Predictions of a model fitted to DFT for real and hypothetical materials

1. In3Ni [#136], (100) surface: ML-r²SCAN+rVV10 work function 4.2 eV
2. CrAl4H5 [#87], (310) surface: ML-r²SCAN work function 4.1 eV
3. TcNi6Ga [P4/mmm], (001) surface: ML-r²SCAN work function 4.6 eV
4. Ni5Cu5Ga2Cr6Zr6 [#71], (100) surface: ML-r²SCAN work function 4.1 eV
5. Al3C4 [#194], (20-21) surface: ML-r²SCAN work function 3.9 eV
6. VTa3C4 [#166], (10-11) surface: ML-r²SCAN work function 3.7 eV
7. Ca2CuIn [Pmmn], (013) surface: ML-r²SCAN work function 3.1 eV
8. Zr2PdAl [P42/n], (001) surface: ML-r²SCAN work function 4.0 eV
9. RuCo [P63/mmc], (0001) surface: ML-r²SCAN+rVV10 work function 5.1 eV
10. GaCoMn4B2 [#156], (01-12) surface: ML-r²SCAN work function 4.5 eV
11. BeNb3B5 [#155], (10-10) surface: ML-r²SCAN work function 4.1 eV
12. Sc5HfN4 [C2/m], (001) surface: ML-r²SCAN work function 3.5 eV